# Surrogate-model predictions for real and hypothetical materials (not first-principles results)

We ran ML-r²SCAN+rVV10 on C₇H₁₅AlO₃ (space group P-4m2) and found that its mean electron effective mass is 1.8 electron masses.
We ran ML-r2SCAN on Ca₂Mo₃O₈ (space group Cm) and found that its mean electron effective mass is 9 electron masses.
When Cs₂I₄Sn (space group Cmmm) is calculated with ML-r²SCAN+rVV10, the mean electron effective mass is 0.6 electron masses.
When Li2BeSnSe4 (space group I-4) is calculated with ML-r2SCAN, the mean electron effective mass is 0.6 electron masses.
When C₆H₁₃N₃O₉Os₂ (space group P-1) is calculated with ML-r²SCAN+rVV10, the mean electron effective mass is 15 electron masses.
We ran ML-r2SCAN on O₁₂P₃SbTa (space group R3c) and found that its mean electron effective mass is 1.8 electron masses.
We ran ML-r²SCAN+U on Co₃Mg₂O₁₈SrTe₃ (space group Pc) and found that its mean electron effective mass is 15 electron masses.
When Au₁₀Bi₂Cs₇Rb₃ (space group P4₂/mnm) is calculated with ML-r2SCAN, the mean electron effective mass is 0.5 electron masses.
We ran ML-r2SCAN on Ge₁₅PtSe₁₀Te₁₀ (space group R-3c) and found that its mean electron effective mass is 0.6 electron masses.
We ran ML-r2SCAN on columbite-type O₆V₂Zn and found that its mean electron effective mass is 4 electron masses.
When AgBi₂ClSe₃ (space group P2₁/m) is calculated with ML-r²SCAN+rVV10, the mean electron effective mass is 0.26 electron masses.
When H36C30N2O3 (space group P-1) is calculated with ML-r²SCAN+rVV10, the mean electron effective mass is 11 electron masses.
When CaO₃ (space group Aea2) is calculated with ML-r2SCAN, the mean electron effective mass is 1.5 electron masses.
When C8H11N5O3 (space group P-1) is calculated with ML-r²SCAN+rVV10, the mean electron effective mass is 7 electron masses.
When SrLa2Se4 (space group Pnma) is calculated with ML-r²SCAN+rVV10, without spin-orbit coupling, over all directions, the mean electron effective mass is 0.6 electron masses.
When CuLaSTe (space group P2₁/c) is calculated with ML-r2SCAN, the mean electron effective mass is 0.5 electron masses.
When Cu₃Se₂Te₂V (space group Cmm2) is calculated with ML-r2SCAN, the mean electron effective mass is 1.9 electron masses.
When Mg₂NiS₆Se (space group C2/c) is calculated with ML-r²SCAN+U, the mean electron effective mass is 0.9 electron masses.
We ran ML-r2SCAN on As₂GdK₃O₈ (space group P2₁/m) and found that its mean electron effective mass is 0.5 electron masses.
We ran ML-r²SCAN+rVV10 on C₄H₄O₂Ni₂ (space group P2₁/c) and found that its mean electron effective mass is 4 electron masses.
When BaAgBiSe3 (space group P21/m) is calculated with ML-r²SCAN+rVV10, the mean electron effective mass is 0.3 electron masses.
When K₂O₁₁WZn₇ (space group P31m) is calculated with ML-HSE06 with spin-orbit coupling where it matters, over all directions, the mean electron effective mass is 0.4 electron masses.
When I₂NbTe₂ (space group P-1) is calculated with ML-r²SCAN+rVV10, the mean electron effective mass is 1.0 electron masses.
We ran ML-r²SCAN+rVV10 on Br₂₀PSbSr₇Th₃ (space group P3m1) and found that its mean electron effective mass is 5 electron masses.
We ran ML-r²SCAN, without spin-orbit coupling, over all directions on CaO₈Sr₂V₂ (space group R-3m) and found that its mean electron effective mass is 2.5 electron masses.
When Hf₃N₁₂P₄Zr (space group Pnma) is calculated with ML-r2SCAN, the mean electron effective mass is 1.1 electron masses.
We ran ML-r²SCAN+rVV10 on CAs2O5 (space group P1) and found that its mean electron effective mass is 2.1 electron masses.
We ran ML-HSE06 with spin-orbit coupling where it matters, over all directions on BIn₁₂O₃₂Rb₁₂Rh₃ (space group R-3m) and found that its mean electron effective mass is 4 electron masses.
We ran ML-r2SCAN on BaHfO₅Si (space group P-31m) and found that its mean electron effective mass is 0.8 electron masses.
When LaAlGeO5 (space group Pbam) is calculated with ML-r2SCAN, the mean electron effective mass is 0.5 electron masses.
When Rb3GdAs2O8 (space group R-3m) is calculated with ML-r²SCAN+rVV10, the mean electron effective mass is 0.5 electron masses.
We ran ML-r²SCAN+rVV10 on Ba₃MgO₄ (space group P2₁/m) and found that its mean electron effective mass is 0.8 electron masses.